{"formula": "CaIn2O4", "sg": "Cm", "xc": "ML-r2SCAN", "CBM effective mass [m_e]": 0.3}
{"formula": "BaLa4Pd5", "sg": "P4/mmm", "xc": "ML-r2SCAN", "E_f [eV per atom]": -0.7}